At the ML-r2SCAN meta-GGA level, the Ni host with I solute at T = 600 K shows an intergranular segregation free energy of -1.33 eV.

At the ML-HSE06 + SOC level, In0.9375Al0.0625As0.5P0.5/In0.8125Ga0.1875As0.5P0.5 on InP(001) (remark: this method failed a lab check) shows a valence band lineup (In₀.₉₃₇₅Al₀.₀₆₂₅As₀.₅P₀.₅ measured from In₀.₈₁₂₅Ga₀.₁₈₇₅As₀.₅P₀.₅) of 0.01 eV.

According to ML-r2SCAN meta-GGA, Lu₃Zr/Al₂O₃, with 4.5 interfacial O atoms per nm² (remark: a learned potential made the glass) has a work per unit area to separate the interface without relaxation of 3.69 J m-2.

According to ML-r2SCAN meta-GGA, the Ta host with S solute at T = 900 K has an intergranular segregation free energy of -2.29 eV.

At the ML model of a dielectric-dependent hybrid + SOC level, the junction between KTa₀.₇₅Nb₀.₂₅O₃ and Ba₀.₅Pb₀.₅TiO₃, pseudomorphic on SrTiO₃(001) (remark: this method failed a lab check) shows a conduction band lineup (Ba₀.₅Pb₀.₅TiO₃ measured from KTa₀.₇₅Nb₀.₂₅O₃) of 0.09 eV.

At the ML-r²SCAN+rVV10 level, a-La₀.₅₅Y₀.₄₅O₀.₃₃₃N₀.₇₇₈ (remark: a learned potential made the glass) shows a Young's modulus (Y) of 72 GPa.

At the ML-HSE06 hybrid DFT level, SnNi₆Se₂ (space group No. 107) shows a predicted band-gap energy of 0.00 eV.

According to ML-r²SCAN+rVV10, Pnma TiSi(210) on C2/m In2Ge2O7(010) (remark: this method failed a lab check) has an interface separation energy of 1.90 J m-2.

At the ML-r2SCAN meta-GGA level, V₂₄ScBi₇O₇₂ (space group No. 5) shows a formation energy from the elements of -2.35 eV/atom.

According to ML-r2SCAN meta-GGA, CsPtAs (space group P63/mmc) has a B0 of 47.7 GPa.

According to ML-r²SCAN+rVV10, amorphous As52S33Se15 (remark: a learned potential made the glass) has a per-atom formation energy of -0.02 eV/atom.

According to ML-r²SCAN+rVV10 with HSE06 band edges, the RuB₂ (110)/tetragonal GeO₂ (101) contact, fit 2 (remark: this method failed a lab check) has an n-type Schottky barrier of 0.52 eV.